formula  symmetry  system  method  remark  result
ThV4FeRu  Imm2  -  ML-r2SCAN  -  elastic constant C13 101 GPa
monoclinic WEuO2(SeO3)2  P2_1/c  vacancy on the oxygen sublattice (V_O), in the growth that favours it most  ML-r2SCAN with HSE06 band edges  further charges may be stable  defect formation energy of the +2 charge state for EF at the valence band edge -0.13 eV
RbSc(TeO3)(TeO4)  R-3m  -  ML-r2SCAN + SOC  -  r2SCAN Eg w/ SOC 3.05 eV
monoclinic As2S3 (arsenic trisulfide)  P2_1/c  chlorine-for-sulfur substitution (Cl_S)  ML-r2SCAN+rVV10 with HSE06 band edges  further charges may be stable  donor level (1+/0) below Ec 1.26 eV
tetragonal Y2CS  I-42d  -  ML-r2SCAN+rVV10  -  F_vib(298 K) 10 meV atom⁻¹
monoclinic ordered BaTlPbBr2.5Cl2.5  Cm  -  ML-r2SCAN+rVV10 and r2SCAN  -  mean LO phonon frequency ωLO 18.4 meV
monoclinic Ti3WC11Br16N2O13  Cc  -  ML-r2SCAN+rVV10  -  mdh* 7.9 m_e
triclinic Li7Sc8AgSe16  P-1  -  ML-r2SCAN  -  Fröhlich polaron constant α of conduction electrons 1.74
cubic ordered Mg0.6Zn0.4Ti2Pt9  P4_332  -  ML-r2SCAN  -  interband ε2 at 0.5 eV 41.4
tetragonal TiMn2Al4  I4/mmm  -  ML-r2SCAN  -  reflectivity at 450 nm 47.0 %
monoclinic ZrBe2B13  C2/m  -  ML-r2SCAN  -  magnetic moment per atom 0.000 μB/atom
tetragonal SrCo6Sb  P4/mmm  -  ML-r2SCAN  -  bulk modulus under hydrostatic loading 89 GPa
tetragonal Ba5Cu2In  I4/mcm  -  ML-r2SCAN  -  longitudinal speed of sound 2.38 km/s
rhombohedral MgCuTe  R3m  -  ML-r2SCAN+rVV10  -  elastic constant C33 74 GPa
TiGa12Sn9O38  P21  -  ML-r2SCAN  -  largest shear piezoelectric modulus d 1.91 pC/N
hexagonal Y2Ti3Ge3B2  P6_3/mmc  -  ML-r2SCAN  -  reflectivity at 450 nm 45.5 %